Approximate values from a learned model for known or invented materials (not first-principles results).

a-(HfO2)0.518(Al2O3)0.205(SiO2)0.277; ML-r²SCAN+rVV10 (remark: a learned potential made the glass); density (d) 5.92 g/cc
a-Si0.76Ge0.24O1.172N0.552; ML-r²SCAN+rVV10 (remark: a learned potential made the glass); density (d) 2.97 g/cc
amorphous Sb65P20Na9La6 oxide; ML-r²SCAN+rVV10 (remark: a learned potential made the glass); density (d) 4.99 g/cc
a-Ga12As78Sb10 (at.%); ML-r²SCAN+rVV10 (remark: a learned potential made the glass); density (d) 5.09 g/cc
amorphous Fe86La7Co7; ML-r²SCAN (remark: a learned potential made the glass); density (d) 7.46 g/cc
a-(TiO2)0.57(SiO2)0.43; ML-r²SCAN+rVV10 (remark: a learned potential made the glass); density (d) 3.01 g/cc
amorphous Ca79Ti8La13; ML-r²SCAN (remark: a learned potential made the glass); density (d) 2.22 g/cc
amorphous Mo48Mg37Y15 oxide; ML-r²SCAN+rVV10 (remark: a learned potential made the glass); density (d) 4.88 g/cc
amorphous Sb23Te48S29; ML-r²SCAN+rVV10 (remark: a learned potential made the glass); density (d) 5.09 g/cc
amorphous Zn58Ga18Ni15Al9 oxide; ML-r²SCAN+rVV10 (remark: a learned potential made the glass); density (d) 5.18 g/cc
Co37Fe31B15P17 amorphous alloy (at.%); ML-r²SCAN (remark: a learned potential made the glass); density (d) 7.34 g/cc
amorphous Sb36Zn34Ga30 oxide; ML-r²SCAN+rVV10 (remark: a learned potential made the glass); density (d) 5.76 g/cc
amorphous Hf40Si36Zr17Ti7 oxide; ML-r²SCAN+rVV10 (remark: a learned potential made the glass); density (d) 5.68 g/cc
a-Al0.71Si0.15Ca0.1La0.04O0.811N0.476; ML-r²SCAN+rVV10 (remark: a learned potential made the glass); density (d) 3.23 g/cc
a-(WO3)0.79(TeO2)0.21; ML-r²SCAN+rVV10 (remark: a learned potential made the glass); density (d) 5.67 g/cc
a-(Al2O3)0.527(ZrO2)0.229(GeO2)0.244; ML-r²SCAN+rVV10 (remark: a learned potential made the glass); density (d) 3.86 g/cc
a-Si0.8Hf0.2O1.854N0.098; ML-r²SCAN+rVV10 (remark: a learned potential made the glass); density (d) 3.48 g/cc
a-(ZrO2)0.64(BaO)0.36; ML-r²SCAN+rVV10 (remark: a learned potential made the glass); density (d) 5.30 g/cc
a-Si0.54W0.46O1.789N0.447; ML-r²SCAN+rVV10 (remark: a learned potential made the glass); density (d) 4.71 g/cc
a-(ZrO2)0.81(ZnO)0.13(TeO2)0.06; ML-r²SCAN+rVV10 (remark: a learned potential made the glass); density (d) 5.54 g/cc
a-Ge20Sb16Se58S6 (at.%); ML-r²SCAN+rVV10 (remark: a learned potential made the glass); density (d) 4.45 g/cc
a-Si0.51Al0.34Nb0.15O0.799N0.737; ML-r²SCAN+rVV10 (remark: a learned potential made the glass); density (d) 3.38 g/cc
a-(SiO2)0.77(HfO2)0.15(BaO)0.08; ML-r²SCAN+rVV10 (remark: a learned potential made the glass); density (d) 3.43 g/cc
amorphous Y63S29Zr8 oxide; ML-r²SCAN+rVV10 (remark: a learned potential made the glass); density (d) 4.64 g/cc
a-Ge11Sb18Te63Se8 (at.%); ML-r²SCAN+rVV10 (remark: a learned potential made the glass); density (d) 5.60 g/cc
a-Al46Te36S18 (at.%); ML-r²SCAN+rVV10 (remark: a learned potential made the glass); density (d) 4.00 g/cc
a-(ZrO2)0.528(Y2O3)0.135(HfO2)0.245(Nb2O5)0.092; ML-r²SCAN+rVV10 (remark: a learned potential made the glass); density (d) 6.16 g/cc
a-SnO2–ZnO (84 mol% SnO2, 16 mol% ZnO); ML-r²SCAN+rVV10 (remark: a learned potential made the glass); density (d) 6.48 g/cc
amorphous Ge45P15Te40; ML-r²SCAN+rVV10 (remark: a learned potential made the glass); density (d) 5.19 g/cc
a-Ge23Se50S27 (at.%); ML-r²SCAN+rVV10 (remark: a learned potential made the glass); density (d) 3.58 g/cc
a-(Al2O3)0.45(Ta2O5)0.45(In2O3)0.1; ML-r²SCAN+rVV10 (remark: a learned potential made the glass); density (d) 6.10 g/cc
amorphous Si76P17B7 oxide; ML-r²SCAN+rVV10 (remark: a learned potential made the glass); density (d) 2.25 g/cc